Estimates from a network trained on simulations for known or invented materials (not simulated directly)

We ran ML-r²SCAN on the point defect v(N)⁰ in SrCrN₂ (space group Cmce, No. 64) (N-rich) and found that its E_f is 2.4 eV.
When the point defect v(Zn)⁰ in Ba₂ZnO₃ (space group Immm, No. 71) (Zn-rich) is calculated with ML-r²SCAN, the E_f is 3.4 eV.
We ran ML-r²SCAN on the point defect v(O)⁰ in Sm(TeO₃)Cl (space group Pnma, No. 62) (O-rich) and found that its E_f is 3.3 eV.
We ran ML-r2SCAN+U on the point defect v(O)⁰ in CuGeRuO₆ (space group P4₂nm, No. 102) (O-rich) and found that its E_f is 1.1 eV.
When the point defect v(Zr)⁰ in Zr₄Nb₂C₃As₃ (space group C2/c, No. 15) (Zr-rich) is calculated with ML-r²SCAN, the E_f is 4.9 eV.
We ran ML-r2SCAN+rVV10 on the point defect v(In)⁰ in ordered InSb₀.₅P₀.₅ (space group I-42d, No. 122) (In-rich) and found that its E_f is 3.3 eV.
When the point defect v(Se)⁰ in Cd₃In₄Se₉ (space group C2, No. 5) (Se-rich) is calculated with ML-r2SCAN+rVV10, the E_f is 2.0 eV.
When the point defect v(Pd)⁰ in Al₃GaNi₃Pd₆ (space group P1, No. 1) (Pd-rich) is calculated with ML-r²SCAN, the E_f is 1.4 eV.
When the point defect v(Cd)⁰ in ordered Cd₀.₂₅Zn₀.₇₅Se (space group P-43m, No. 215) (Cd-rich) is calculated with ML-r²SCAN, the E_f is 3.5 eV.
When a neutral Zr vacancy in Zr4Co4Si7 (space group I4/mmm) (Zr-rich) is calculated with ML-r²SCAN, the E_f is 3.9 eV.
When the point defect v(Ru)⁰ in MgZn₂Cu₂₄Ru₁₄ (space group P1, No. 1) (Ru-rich) is calculated with ML-r²SCAN, the E_f is 0.9 eV.
When the point defect v(K)⁰ in KScTeS (space group R-3m, No. 166) (K-rich) is calculated with ML-r2SCAN+rVV10, the E_f is 2.3 eV.
We ran ML-r²SCAN on a neutral Ag vacancy in Mn2InAg3Cl12F4 (space group P-1) (Ag-rich) and found that its E_f is 2.0 eV.
When the point defect v(Cu)⁰ in HfZr₅Fe₃Cu (space group P4/mmm, No. 123) (Cu-rich) is calculated with ML-r²SCAN, the E_f is 1.0 eV.
When the point defect v(Rh)⁰ in KRh₅S₈ (space group C2/m, No. 12) (Rh-rich) is calculated with ML-r²SCAN, the E_f is 2.4 eV.
We ran ML-r²SCAN on the point defect v(Y)⁰ in Y₃Zn (space group Cmcm, No. 63) (Y-rich) and found that its E_f is 1.8 eV.
When the point defect v(Cu)⁰ in CuNb₂O₆ (space group C2/m, No. 12) (Cu-rich) is calculated with ML-r²SCAN, the E_f is 3.5 eV.
When the point defect v(C)⁰ in C₁₄H₂₀Br₃ClN₂ (space group P-1, No. 2) (C-rich) is calculated with ML-r2SCAN+rVV10, the E_f is 0.1 eV.
We ran ML-r²SCAN on the point defect v(In)⁰ in MgIrIn (space group Pmmm, No. 47) (In-rich) and found that its E_f is 2.3 eV.
When the point defect v(Mg)⁰ in Mg₅Au₄Ge (space group P4/mmm, No. 123) (Mg-rich) is calculated with ML-r²SCAN, the E_f is 1.0 eV.
We ran ML-r2SCAN+D4 on the point defect v(S)⁰ in Li₂EuSiS₄ (space group I-42m, No. 121) (S-rich) and found that its E_f is 3.6 eV.
We ran ML-r²SCAN on the point defect v(Pt)⁰ in Pt₃Cd₂Al (space group R-3m, No. 166) (Pt-rich) and found that its E_f is 1.8 eV.
We ran ML-r²SCAN on the point defect v(N)⁰ in Li₄ScHf₂N₅ (space group P2₁/m, No. 11) (N-rich) and found that its E_f is 4.2 eV.
We ran ML-r2SCAN+rVV10 on the point defect v(Ag)⁰ in Ag₂CdGeSSe₃ (space group Cm, No. 8) (Ag-rich) and found that its E_f is 0.4 eV.